Estimates, from a fitted model

For each compound: ML-estimated Debye temperature θ_D [kelvins]; ML-estimated enthalpy of formation [eV/atom]; ML-estimated bulk modulus [GPa]; ML-estimated total thermal conductivity [W/(m K)]
ZnTiPd2Sb2 | 260 -0.60 100 2.81
Y2Bi2OsPd | 210 -0.67 102 2.24
rhombohedral KSn2As2 (R-3m, rhombohedral) | 210 -0.35 36.5 4.57
TlCo2Te2 | 160 -0.14 36.5 3.97
Ba3FeN3 | 220 -0.75 40.5 1.42
LaAl4CuGe2 | 380 -0.46 83 18.9
ZrSnCu2 | 290 -0.39 117 28.4
MgAu2(MoO4)4 | 270 -1.7 47.4 2.45
SmRu4Pt6 | 300 -0.22 233 19.0
LaGa2Ru2 | 240 -0.50 117 14.0
Sr5CrN5 | 310 -1.0 66 2.37
ErAl0.78Ga0.22Ge | 320 -0.67 85 15.3
Ni3Sb7 | 260 -0.21 99 34.3
CeOSi5 | 440 -0.9 96 4.00